- bcc Mo(100)/rhombohedral MoS$_{2}$(0001): ML-r2SCAN+rVV10 with HSE06 band edges (remark: this method failed a lab check) electron barrier 0.63 eV